Approximate values from a learned model for possibly hypothetical materials (not first-principles results)

- Zn2AlVN4 (I-4): ML-DFT-r2SCAN formation energy -0.83 eV atom⁻¹
- In5Ga15Ag4S32 (P-1): ML-DFT-HSE06 formation energy -0.73 eV atom⁻¹